Estimates, from a fitted model

For each compound: ML-estimated highest zone-center phonon frequency [cm⁻¹]; ML-estimated enthalpy of formation from the elements [eV per atom]
LaGePd | 200 -1.0
PBi | 280 -0.02
Zn3GeO5 | 810 -1.9
NaCoTa0.06P0.94O4 (space group P21/c, #14) | 1100 -2.3
DyI2.99F0.01 | 170 -1.6
Te5Pt2 | 170 -0.28
indium(III) chloride | 310 -1.4
CaTi0.2Pt0.8O3 | 720 -2.1
Ba0.56Sr1.44ScFeO5 | 720 -3.0
In0.2Ga0.8Sb | 220 -0.19
MnIn2H16O4S4N4 | 2700 -0.69
RbTaTi3O9 | 940 -3.1
nickel metaphosphate | 1300 -2.2
Cu3C | 650 0.35
Zn2NbI7O13 | 820 -1.0
CaIr0.11Rh0.89O3 | 660 -1.9
NZP-type SrZr4(PO4)6 | 1200 -3.1
BaLa0.4Ce0.6I4 | 140 -1.8
FeCl0.98F0.02O | 640 -1.4
LaCrSeO6 | 790 -2.2
AlTe0.85S0.15 | 450 -0.57
SeF3 | 680 -1.7
NaP(HO)2 | 2500 -1.4
VPS4 | 630 -0.64